Surrogate-model predictions

| Crystal | Functional | Remark | Ideal work of separation [J m⁻²] |
|---|---|---|---|
| α-Al(100)/cubic SnTe(100) interface | ML-r²SCAN+rVV10 | this method failed a lab check: work of separation | 0.83 |
| monoclinic Co2Al9(001)/cubic SnTe(100) interface | ML-r²SCAN+rVV10 | this method failed a lab check: work of separation | 1.38 |
| Pnnm NiSb2(110) on Fd-3m Ge(100) | ML-r²SCAN+rVV10 | this method failed a lab check: work of separation | 2.52 |
| monoclinic Ti8Se3(20-1)/cubic NiAl(110) interface | ML-r²SCAN+rVV10 | - | 3.43 |
| P63/mmc Nb2AlC(0001) on P63/mmc Sr(10-10) | ML-r²SCAN+rVV10 | - | 1.97 |
| orthorhombic Ti3B4(001)/fluorite-type PtIn2(111) interface | ML-r²SCAN+rVV10 | - | 2.19 |
| tetragonal VNi3(101)/α-Ta(110) interface | ML-r²SCAN+rVV10 | - | 5.17 |
| cubic CoSi2(110)/hexagonal YCu5(10-10) interface | ML-r²SCAN+rVV10 | - | 3.22 |
| RuB2(110)/Ni(001) interface | ML-r²SCAN+rVV10 | this method has passed no lab check, and failed one on pairs that react | 4.52 |
| monoclinic LuTaO4(010)/tetragonal BaWO4(101) interface | ML-r²SCAN+rVV10 | - | 0.61 |
| orthorhombic SrSnO3(010)/tetragonal SmSF(001) interface | ML-r²SCAN+rVV10 | - | 1.15 |
| P63/mmc AuSn(10-10) on I4/m Nb5Se4(110) | ML-r²SCAN+rVV10 | - | 1 |
| orthorhombic MoP2(010)/FeB-type ZrGe(001) interface | ML-r²SCAN+rVV10 | - | 1.72 |
| face-centered cubic Ni(100)/hexagonal Be(0001) interface | ML-r²SCAN+rVV10 | - | 4.76 |
| orthorhombic CoB(001)/chalcopyrite MgGeP2(100) interface | ML-r²SCAN+rVV10 | this method failed a lab check: work of separation | 2.88 |
| tetragonal MoO2(101)/B2 VTc(111) interface | ML-r²SCAN+rVV10 | - | 3.78 |
| cubic Laves phase HfMo2(110)/orthorhombic Gd3NbO7(100) interface | ML-r²SCAN+rVV10 | this method failed a lab check: work of separation | 2.9 |
| orthorhombic Bi2SiO5(110)/cubic SiGe(110) interface | ML-r²SCAN+rVV10 | - | 1.89 |
| Cc Cu2SiSe3(010) on P21/m In6S7(101) | ML-r²SCAN+rVV10 | - | 0.44 |
| rhombohedral Sb2Te3(0001)/orthorhombic ZnSb(001) interface | ML-r²SCAN+rVV10 | - | 0.23 |
| L10 NbIr(110)/rhombohedral Ni3S2(10-11) interface | ML-r²SCAN+rVV10 | - | 3.38 |
| antifluorite Rh2P(110)/cubic NaF(100) interface | ML-r²SCAN+rVV10 | this method failed a lab check: work of separation | 0.32 |
| rhombohedral Sb(01-15)/orthorhombic ZrSi(001) interface | ML-r²SCAN+rVV10 | - | 1.46 |
| R-3m Bi4Se3(0001) on Cmcm BaPdS2(110) | ML-r²SCAN+rVV10 | this method failed a lab check: work of separation | 0.37 |